These calculated values have been blurred a little, so none is exact

approximate HSE06 run on α-quartz SiO2 (P3_221), pair made of a Ga dopant on a Si site and a Ga dopant on a Si site (GaSi–GaSi) finished: transition level above valence band (-1/-2) = 3.47 eV
approximate HSE06 run on wurtzite AlN (P63mc), Li on Al's site next to Zn on Al's site finished: transition level above valence band (-2/-3) = 3.03 eV